Machine-learning estimates, not calculations

1. Er(0001) [P6_3/mmc]/FePt(100) [P4/mmm] interface: estimated r²SCAN+rVV10 interfacial work of separation 4.34 J/m2
2. Sc3InN(100) [Pm-3m]/YRh2(111) [Fd-3m] interface: estimated r²SCAN+rVV10 interfacial work of separation 3.03 J/m2
3. TaC(100) [Fm-3m]/Ba2PdF6(100) [Cmce] interface: estimated r²SCAN+rVV10 (remark: this method failed a lab check: work of separation) interfacial work of separation 1.44 J/m2
4. Hf2Ge(112) [I4/mcm]/Ti3O(10-10) [P-31c] interface: estimated r²SCAN+rVV10 interfacial work of separation 3.71 J/m2
5. SrHg(110) [Pm-3m]/SrCl2(110) [Fm-3m] interface: estimated r²SCAN+rVV10 (remark: this method failed a lab check: work of separation) interfacial work of separation 0.52 J/m2
6. V(110)/C49-type ZrSi2(001) interface: estimated r²SCAN+rVV10 (remark: this method has passed no lab check, and failed one on pairs that react) interfacial work of separation 3.86 J/m2
7. Be(0001)/anti-rutile-type Ti2N(110) interface: estimated r²SCAN+rVV10 (remark: this method has passed no lab check, and failed one on pairs that react) interfacial work of separation 3.06 J/m2
8. CuInS2(110) [I-42d]/PbTe(110) [Fm-3m] interface: estimated r²SCAN+rVV10 interfacial work of separation 0.53 J/m2
9. Mo5Si3(101) [I4/mcm]/Ga2O3(01-12) [R-3c] interface: estimated r²SCAN+rVV10 (remark: this method failed a lab check: work of separation) interfacial work of separation 2.43 J/m2
10. K(110)/Ga-terminated 211 MAX-type Ti2GaC(0001) interface: estimated r²SCAN+rVV10 (remark: this method has passed no lab check, and failed one on pairs that react) interfacial work of separation 0.89 J/m2
11. Pnnm PtGe2(110) on P63/m Ti3Se4(10-10): estimated r²SCAN+rVV10 interfacial work of separation 1.36 J/m2
12. NiSi(001) [Pnma]/YCu5(0001) [P6/mmm] interface: estimated r²SCAN+rVV10 interfacial work of separation 3.2 J/m2